Output of a DFT surrogate for known or invented materials (not calculations).

tetragonal BaF4Sn by ML-r²SCAN+rVV10 shifted to the HSE06 gap => real part of the refractive index at 589 nm with the electric field perpendicular to c 1.86
KNa3O8ScY3 (I-4m2, No. 119) by ML-r²SCAN+rVV10 shifted to the HSE06 gap => threshold energy for direct absorption of 1 per micrometer 5.72 eV
AgTlO2 (P63/mmc), Cl on O's site, in the growth that favours it most by ML-r²SCAN with HSE06 band edges (remark: further charges may be stable) => E_f(q = +1, EF = E_VBM) 0.64 eV
HfO8SiSr4 (Cmmm, No. 65) by ML-SCAN => estimated minimum vertical gap between the valence and conduction bands 4.48 eV